Calculated results with some random noise added

At the approximate HSE06 level, C on the O site paired with a Cu_i interstitial in corundum (Al2O3) (remark: the host may rearrange around C_O–Cu_i(+3); a level of C_O–Cu_i may be missing) shows a complex binding energy, C_O(+2) + Cu_i(+1) → C_O–Cu_i(+3) of 1.23 eV.
According to approximate r2SCAN, interstitially diffusing Mn carrying total charge +1 in SiC (P63mc) (4H) (remark: The lowest form's or the saddle's largest moves, in the smaller cell and then in HSE06, add up to over 0.8 Å, so HSE06's value is less sure; At the highest saddle the closed shell isn't the lowest electronic state; If the spin changes on the way, to 2 unpaired electrons, the barrier in r2SCAN in the smaller cell could be as low as 3.01 eV; If the spin changes on the way, to 4 unpaired electrons, the barrier in r2SCAN could be as low as 2.41 eV; If the spin changes on the way, to 4 unpaired electrons, the barrier in HSE06 could be as low as 2.28 eV) has a migration barrier (within the (0 0 1) plane) of 3.46 eV.
At the approximate HSE06 level, the C_O-Sn_Hf complex in monoclinic HfO2 shows a transition level above valence band (+4/+2) of 2.51 eV.
At the approximate HSE06 level, La on Zr's site next to Sc on Zr's site in monoclinic ZrO2 (remark: the host may rearrange around La_Zr–Sc_Zr(0)) shows an energy lowering upon pairing, La_Zr(0) + Sc_Zr(0) → La_Zr–Sc_Zr(0) of 1.38 eV.
At the approximate HSE06 level, the Sn-on-Si substitution next to a single Cu interstitial in silicon shows a pair binding energy (Sn_Si(0) + Cu_i(0) → Sn_Si–Cu_i(0)) of 0.27 eV.
According to approximate HSE06, a nearest-neighbor pair of La on the Zr site and C on the O site in HfZrO4 (Pc) (an ordered alloy) has a transition level for +1/0 relative to the VBM of 3.09 eV.